a-ZrO2/AlW interface by ML-r²SCAN (remark: a learned potential made the glass) => work of adhesion W_ad for rigid separation 2.31 J m-2
Ti–Ge–B–O glass (19.3 at.% Ti, 8.3 at.% Ge, 6.9 at.% B and 65.5 at.% O) by ML-r2SCAN+rVV10 (remark: a learned potential made the glass) => density 3.57 g/cm3
rhombohedral NaHF2 (01-12) covered by cubic ZnS (111)A by ML-r2SCAN+rVV10 with HSE06 band edges => E_v(ZnS) - E_v(NaHF2) 4.97 eV
CoGaGe (Pnma), (001) surface by ML-r²SCAN => work function 4.48 eV
MgO, (100) surface by ML-r²SCAN => ionization potential (IP) 5.38 eV
K2Cu(H2P2O7)2·2H2O (P-1), neutral hydrogen vacancy, H-rich chemical potentials by ML-r²SCAN => formation energy 2.56 eV
β-SnB4O7, manganese replacing tin by ML-HSE (remark: further charges may be stable) => E(0/+1) - E_VBM 0.68 eV
MAX-phase Zr2InN (0001) deposited on orthorhombic Ba2ZnSb2 (011) by ML-r2SCAN+rVV10 with HSE06 band edges (remark: this method failed a lab check) => n-type Schottky barrier 0.19 eV